Rough figures, taken from calculations and perturbed at random

aluminium oxide (Al2O3) in R-3c, gold diffusing interstitially, corundum, q = -1; approximate r2SCAN meta-GGA (remark: In r2SCAN a form with the displaced host atom further from the guest, or the host further rearranged, lies up to 0.1 eV below the lowest compact form); migration barrier in all three dimensions: 1.51 eV
wurtzite aluminium nitride in P6_3mc, magnesium substitutional on aluminum paired with a vacancy on the aluminum sublattice; approximate HSE06 hybrid DFT (remark: Mg_Al–v_Al can rearrange into a lower defect; v_Al can rearrange into a lower defect); binding energy of the complex (isolated defects minus complex) for (Mg(Al)-V(Al))^3- formed from Mg(Al)^- + V(Al)^2-: -0.73 eV
B1 magnesia, aluminum substitutional on magnesium paired with a vacancy on the oxygen sublattice; approximate HSE06 hybrid DFT; binding energy of the complex (isolated defects minus complex) for (Al(Mg)-V(O))^3+ formed from Al(Mg)^+ + V(O)^2+: -0.47 eV
molybdenum(IV) sulfide (MoS2) in P6_3/mmc, lithium diffusing interstitially, bulk 2H, q = +1; approximate HSE06 hybrid DFT; migration energy in the (0 0 1) plane: 0.48 eV
4H-SiC in P63mc, P on Si's site next to interstitial C; approximate HSE06 hybrid DFT; binding energy of the complex (isolated defects minus complex) for neutral defects: 1.8 eV
HfO2 in Pca21, C on O's site next to C on O's site; approximate HSE06 hybrid DFT (remark: C_O–C_O(+4) may not be converged; a level of C_O–C_O may be missing); trap depth Ec − Et (4+/2+): 3.75 eV
rhombohedral LaAlO3 in R-3c, Mg on Al's site next to a vacancy of La; approximate HSE06 hybrid DFT; binding energy of the complex (isolated defects minus complex) for (Mg(Al)-V(La))^4- formed from Mg(Al)^- + V(La)^3-: -0.51 eV
wurtzite GaN in P63mc, Be on Ga's site next to Mn on Ga's site; approximate HSE06 hybrid DFT; binding energy of the complex (isolated defects minus complex) for (Be(Ga)-Mn(Ga))^- formed from Be(Ga)^- + Mn(Ga)^0: -0.19 eV
alpha-quartz silicon dioxide, oxygen–silicon divacancy; approximate HSE06 hybrid DFT (remark: v_O–v_Si(-2) may not be converged; the host may rearrange around v_Si(-2)); binding energy of the complex (isolated defects minus complex) for (V(O)-V(Si))^2- formed from V(O)^0 + V(Si)^2-: 5.18 eV
yttrium oxide fluoride (YOF) in R-3m, vanadium diffusing interstitially, rhombohedral, q = +2, unpaired electrons: 3; approximate HSE06 hybrid DFT (remark: r2SCAN's barrier changed by +0.32 eV from the smaller supercell to the larger, so it may not be converged in the cell's size; In r2SCAN the search met a form with two or more host atoms on other elements' sites, 3.3 eV under the path's top); migration barrier in all three dimensions: 3.59 eV
zinc blende Si0.5Ge0.5, interstitial fluorine atom paired with an interstitial hydrogen atom, an ordered alloy; approximate HSE06 hybrid DFT (remark: F_i can rearrange into a lower defect); binding energy of the complex (isolated defects minus complex) for Fermi level in the middle of the gap: 1.06 eV
CuAu-I ordered In0.5Ga0.5As, sulfur substitutional on arsenic paired with an interstitial hydrogen atom, an ordered alloy; approximate HSE06 hybrid DFT; binding energy of the complex (isolated defects minus complex) for (S(As)-H(i))^2+ formed from S(As)^+ + H(i)^+: -0.49 eV
β-gallia in C2/m, beryllium substitutional on gallium paired with a sulfur substitutional on oxygen; approximate HSE06 hybrid DFT; binding energy of the complex (isolated defects minus complex) for (Be(Ga)-S(O))^- formed from Be(Ga)^- + S(O)^0: 0.75 eV
h-boron nitride in P6_3/mmc, boron-on-nitrogen antisite defect paired with a magnesium substitutional on boron; approximate HSE06 hybrid DFT (remark: B_N–Mg_B(-3) has rearranged away from the named sites; B_N–Mg_B(-3) may not be converged); trap level Et − Ev (-/3-): 5.06 eV
diamond (carbon), carbon self-interstitial paired with an interstitial hydrogen atom; approximate HSE06 hybrid DFT; binding energy of the complex (isolated defects minus complex) for (C(i)-H(i))^- formed from C(i)^0 + H(i)^-: 3.83 eV
nickel disilicide (NiSi2) in Fm-3m, diffusion of nickel-site germanium via nickel vacancies, fluorite-type; approximate r2SCAN meta-GGA (remark: In r2SCAN the search met a form with two or more host atoms on other elements' sites, 3.1 eV under the path's top); migration barrier in all three dimensions: 2.85 eV
TaN in P-6m2, B migration by the interstitial mechanism, WC-type; approximate r2SCAN meta-GGA; migration energy in the (0 0 1) plane: 0.89 eV
cubic gallium(III) arsenide, arsenic-on-gallium antisite defect paired with a zinc substitutional on gallium; approximate HSE06 hybrid DFT; binding energy of the complex (isolated defects minus complex) for (As(Ga)-Zn(Ga))^- formed from As(Ga)^0 + Zn(Ga)^-: -0.08 eV
Sc2O3 in Ia-3, Zr migration by the vacancy mechanism, bixbyite, on Sc's site, paired with a vacancy of Sc, charge -2; approximate HSE06 hybrid DFT; migration barrier in all three dimensions: 3.07 eV
zinc(II) selenide (ZnSe) in F-43m, sodium diffusing interstitially, zinc-blende, q = +1; approximate r2SCAN meta-GGA; migration barrier in all three dimensions: 0.7 eV
wurtzite ZnO in P63mc, Cl on O's site next to Cu on Zn's site; approximate HSE06 hybrid DFT; binding energy of the complex (isolated defects minus complex) for (Cl(O)-Cu(Zn))^0 formed from Cl(O)^+ + Cu(Zn)^0 + e⁻: 1.12 eV
CdTe in F-43m, Ti migration by the interstitial mechanism, zinc-blende, charge +2, unpaired electrons: 2; approximate r2SCAN meta-GGA; migration barrier in all three dimensions: 0.17 eV
diamond cubic elemental silicon, indium at a substitutional site paired with platinum at a substitutional site; approximate HSE06 hybrid DFT; binding energy of the complex (isolated defects minus complex) for Fermi level at the conduction band minimum: -0.02 eV
zinc blende gallium(III) phosphide in F-43m, magnesium substitutional on gallium paired with a zinc substitutional on gallium; approximate HSE06 hybrid DFT; binding energy of the complex (isolated defects minus complex) for (Mg(Ga)-Zn(Ga))^2- formed from Mg(Ga)^- + Zn(Ga)^-: -0.92 eV
monoclinic zirconium oxide, lanthanum substitutional on zirconium paired with a magnesium substitutional on zirconium; approximate HSE06 hybrid DFT (remark: the host may rearrange around La_Zr–Mg_Zr(0)); binding energy of the complex (isolated defects minus complex) for (La(Zr)-Mg(Zr))^0 formed from La(Zr)^0 + Mg(Zr)^0: 0.98 eV
alpha-stannous oxide, indium substitutional on tin paired with a nitrogen substitutional on oxygen; approximate HSE06 hybrid DFT; trap level Et − Ev (0/-): 0.06 eV
zinc blende indium(III) phosphide in F-43m, sulfur substitutional on phosphorus paired with an interstitial hydrogen atom; approximate HSE06 hybrid DFT; trap level Et − Ev (2+/0): 0.96 eV
ordered Hf0.5Zr0.5O2 in Pc, tantalum substitutional on hafnium paired with an interstitial hydrogen atom, an ordered alloy; approximate HSE06 hybrid DFT; trap level Et − Ev (2+/0): 3.53 eV
cubic Y2O3 in Ia-3, F on O's site next to a vacancy of O; approximate HSE06 hybrid DFT; binding energy of the complex (isolated defects minus complex) for neutral defects: -0.46 eV
cuprite dicopper oxide, nitrogen substitutional on oxygen paired with a nitrogen substitutional on oxygen; approximate HSE06 hybrid DFT; binding energy of the complex (isolated defects minus complex) for Fermi level at the conduction band minimum: -0.71 eV
indium sesquioxide (In2O3) in Ia-3, titanium diffusing interstitially, bixbyite, q = +4; approximate HSE06 hybrid DFT (remark: In r2SCAN a form with the displaced host atom further from the guest, or the host further rearranged, lies up to 0.2 eV below the lowest compact form); migration barrier in all three dimensions: 1.69 eV
hexagonal lanthanum(III) oxide, carbon substitutional on oxygen; approximate HSE06 hybrid DFT (remark: the host may rearrange around C_O(+4); the host may rearrange around C_O(+2)); trap level Et − Ev (4+/2+): 2.85 eV